Surrogate-model predictions

[ML-estimated HSE06 hybrid DFT] 4H-SiC, defect pair of As at the Si position and F at the Si position (As_Si–F_Si) (remark: shallow levels aren't counted): (+2/+1) double donor level below the conduction band = 1.67 eV
[ML-predicted HSE06 hybrid DFT] monoclinic HfO2 (P2_1/c), defect pair of As at the O position and an O interstitial (As_O–O_i): Eb (positive = bound) for n-type limit, EF = Ec = 0.07 eV
[estimated HSE06 hybrid DFT] alpha-Al2O3, defect pair of Ge at the Al position and Sn at the Al position (Ge_Al–Sn_Al) (remark: shallow levels aren't counted): (+2/0) transition level above the valence band = 4.99 eV
[ML-estimated HSE06 hybrid DFT] ordered Hf0.5Zr0.5O2 (Pc), defect pair of K at the Zr position and Sc at the Hf position (K_Zr–Sc_Hf), ordered alloy structure: Eb (positive = bound) for K_Zr^+1 + Sc_Hf^-1 → (K_Zr–Sc_Hf)^0 = 0.72 eV
[ML-r2SCAN meta-GGA] wurtzite ZnO, N hopping between interstitial positions, neutral: migration barrier = 1.78 eV
[ML-predicted HSE06 hybrid DFT] alpha-quartz SiO2 (P3221), Al on Si's site next to Te on O's site: Eb (positive = bound) for Al_Si^-1 + Te_O^+1 → (Al_Si–Te_O)^0 = 2.02 eV
[surrogate HSE06 hybrid DFT] zinc-blende ZnSe (F-43m), S on Se's site next to S on Se's site: Eb (positive = bound) for neutral pair from neutral constituents = 0.06 eV
[surrogate HSE06 hybrid DFT] hexagonal GaN, defect pair of a Ga vacancy and interstitial C (V_Ga–C_i) (remark: shallow levels aren't counted): donor ionization energy (+1/0) = 1.77 eV
[ML-estimated r2SCAN meta-GGA] monoclinic ZrO2, Bi hopping between interstitial positions, +5 charge state: migration barrier = 2.42 eV
[ML-estimated HSE06 hybrid DFT] InGaZnO4 (P2/m), defect pair of Al at the Ga position and As at the Ga position (Al_Ga–As_Ga), ordered alloy structure: Eb (positive = bound) for Al_Ga^0 + As_Ga^+2 → (Al_Ga–As_Ga)^+2 = 0.03 eV
[ML-estimated HSE06 hybrid DFT] rutile SnO2 (P42/mnm), S on O's site next to interstitial Co (remark: shallow levels aren't counted): (+2/+1) double donor level above the valence band = 2.14 eV